Estimates for ideal, clean interfaces

P4mm BaTiO3(110) on I-42d CuGaSe2(110) by ML-estimated r2SCAN+rVV10 -> work of separation per unit area 1.11 J/m^2
P6₃/mmc WSe₂ (0001)/I4/mmm Sr₂ZnN₂ (001) by ML-estimated r2SCAN+rVV10 -> work of separation per unit area 0.51 J/m^2
C2/c YNbO₄ (010)/Fm3̄m CdO (100) by ML-estimated r2SCAN+rVV10 -> work of separation per unit area 0.68 J/m^2
Pm-3m ScAl3(110) on P42/mnm V8N(110) by ML-estimated r2SCAN+rVV10 -> work of separation per unit area 4.1 J/m^2
P6₃/mmc Ta₂GaC (0001)/Pnma Sr₂Si (100) by ML-estimated r2SCAN+rVV10 (remark: this method failed a lab check: work of separation) -> work of separation per unit area 1.43 J/m^2
I4₁/amd Sn (100)/Pm3̄m TlCl (110) by ML-estimated r2SCAN+rVV10 (remark: this method failed a lab check: work of separation) -> work of separation per unit area 0.41 J/m^2
Pnma SrCaGe (001)/C2/c Nb₂O₅ (100) by ML-estimated r2SCAN+rVV10 -> work of separation per unit area 1.13 J/m^2
Cmcm YSi (111)/F4̄3m InP (110) by ML-estimated r2SCAN+rVV10 (remark: this method failed a lab check: work of separation) -> work of separation per unit area 1.32 J/m^2
P3̄m1 PtTe₂ (0001)/P6₃mc CuI (101̄0) by ML-estimated r2SCAN+rVV10 (remark: this method failed a lab check: work of separation) -> work of separation per unit area 0.46 J/m^2
P6/mmm ZrB₂ (101̄1)/F4̄3m AgI (110) by ML-estimated r2SCAN+rVV10 (remark: this method failed a lab check: work of separation) -> work of separation per unit area 1.15 J/m^2
Pm3̄m ZrRu (100)/I4₁/amd MoB (001) by ML-estimated r2SCAN+rVV10 -> work of separation per unit area 5.45 J/m^2
I4/mmm In (101)/P3₁21 Te (101̄0) by ML-estimated r2SCAN+rVV10 (remark: this method failed a lab check: work of separation) -> work of separation per unit area 0.56 J/m^2
I4/mmm HfH2(101) on P63/mmc Os(0001) by ML-estimated r2SCAN+rVV10 -> work of separation per unit area 3.85 J/m^2
Fm3̄m ThSe (100)/Fm3̄m Rh (110) by ML-estimated r2SCAN+rVV10 -> work of separation per unit area 3.63 J/m^2
Sc(0001) on BaF2(111) (fluorite structure) by ML-estimated r2SCAN+rVV10 (remark: this method failed a lab check: a work of adhesion's change between two substrates) -> interface separation energy 0.93 J/m^2
Fm3̄m Cu (100)/Fd3̄m CoAl₂O₄ (100) by ML-estimated r2SCAN+rVV10 (remark: this method failed a lab check: work of separation) -> work of separation per unit area 1.57 J/m^2
I4/mcm W₅Si₃ (110)/R3̄m PtCoO₂ (0001) by ML-estimated r2SCAN+rVV10 -> work of separation per unit area 6.53 J/m^2
Pm-3m LiTl(100) on R-3m Ge4As2Te7(0001) by ML-estimated r2SCAN+rVV10 (remark: this method failed a lab check: work of separation) -> work of separation per unit area 1.04 J/m^2
Fdd2 Y3Ge5(001) on Fm-3m YP(100) by ML-estimated r2SCAN+rVV10 -> work of separation per unit area 1.08 J/m^2
Rh(111) on ZnO(11−20) (wurtzite structure) by ML-estimated r2SCAN+rVV10 (remark: this method failed a lab check: a work of adhesion's change between two substrates) -> interface separation energy 1.69 J/m^2
Pm3̄m FeNi₃ (111)/Fd3̄m LaNi₂ (111) by ML-estimated r2SCAN+rVV10 -> work of separation per unit area 3.21 J/m^2
Cmcm VB (001)/R3m KNO₃ (112̄0) by ML-estimated r2SCAN+rVV10 (remark: this method failed a lab check: work of separation) -> work of separation per unit area 1.27 J/m^2
R3̄m Sr₂NBr (0001)/Fddd Sc₂Se₃ (001) by ML-estimated r2SCAN+rVV10 -> work of separation per unit area 0.42 J/m^2
R-3m HgIn(01-12) on Fm-3m YB12(100) by ML-estimated r2SCAN+rVV10 -> work of separation per unit area 1.55 J/m^2